Surrogate-model predictions (not calculations):

Q: What does ML-r2SCAN shifted to the HSE06 gap+SOC give for Bi2YSbO6 (C2/m)?
A: The theoretical maximum power conversion efficiency of a 0.5 μm thick solar cell from direct absorption is 10.3 %.

Task: estimate the ML-r2SCAN+rVV10 result for Pm-3m BaZrO3(110) on R-3c Al2O3(0001).
Answer: shortest nearest-neighbor distance across the interface 1.72 Å

Q: What does ML-r2SCAN meta-GGA give for olivine GeMg2O4?
A: The Debye temperature Θ_D based on the mean phonon frequency ⟨ω⟩ is 778 K.

Q: What does ML-r2SCAN meta-GGA give for NiWZr (Imm2)?
A: The unscreened free-electron (Drude) plasma energy is 4.22 eV.

Q: What does ML-r2SCAN meta-GGA give for RuSc6Te2 (P-62m)?
A: The ε_2 at 2 eV excluding the intraband (Drude) term is 13.4.

Q: What does ML-r2SCAN meta-GGA give for AlB2O6Y (Pna2_1)?
A: The net magnetic moment μ is 0.000 μ_B/atom.

Task: estimate the ML-r2SCAN+rVV10 result for amorphous Al67Nb18Ba15 oxide (remark: a learned potential made the glass).
Answer: average cation CN 5.19

Task: estimate the ML-r2SCAN meta-GGA result for Hf2Zn2Zr (Cmmm).
Answer: Re ε_r at 633 nm wavelength -0.8